# A fitted model's guesses for real and hypothetical materials

CrO3 [Pc] / ML-DFT-r2SCAN / vibrational Helmholtz free energy at 1000 K: -212 meV/atom
Ca2VO3N [P-1] / ML-DFT-r2SCAN / vibrational Helmholtz free energy at 1000 K: -213 meV/atom
DyMgIn intermetallic [I4/mmm] / ML-DFT-r2SCAN / vibrational Helmholtz free energy at 1000 K: -454 meV/atom
Ta3Sn [P42/n] / ML-DFT-r2SCAN / vibrational Helmholtz free energy at 1000 K: -438 meV/atom
LiInS2 (lithium indium disulfide) [P63/mmc] / ML-DFT-r2SCAN / vibrational Helmholtz free energy at 1000 K: -353 meV/atom
La3O3Si [R-3] / ML-DFT-r2SCAN / vibrational Helmholtz free energy at 1000 K: -334 meV/atom
Hf2SiPd6Se5 [P-62m] / ML-DFT-r2SCAN / vibrational Helmholtz free energy at 1000 K: -442 meV/atom
KAuH3 [Cmmm] / ML-r²SCAN+rVV10 / vibrational Helmholtz free energy at 1000 K: -185 meV/atom
niobium vanadium gallium oxide (Nb3V2Ga5O20) [P3m1] / ML-DFT-r2SCAN / vibrational Helmholtz free energy at 1000 K: -197 meV/atom
magnesium cadmium sulfide (MgCd3S4) [Pmn21] / ML-r²SCAN+rVV10 / vibrational Helmholtz free energy at 1000 K: -389 meV/atom
HfSc2Te7WO29 [P1] / ML-DFT-r2SCAN / vibrational Helmholtz free energy at 1000 K: -187 meV/atom
PdPtGe3 [I4mm] / ML-DFT-r2SCAN / vibrational Helmholtz free energy at 1000 K: -438 meV/atom
Sc4GeTe3 [Pm-3m] / ML-r²SCAN+rVV10 / vibrational Helmholtz free energy at 1000 K: -424 meV/atom
Pb(SeO3)2 [P21/c] / ML-DFT-r2SCAN / vibrational Helmholtz free energy at 1000 K: -258 meV/atom
Hg2Te3Se3 [C2] / ML-DFT-r2SCAN / vibrational Helmholtz free energy at 1000 K: -566 meV/atom
BCoSi [P-62m] / ML-DFT-r2SCAN / vibrational Helmholtz free energy at 1000 K: -176 meV/atom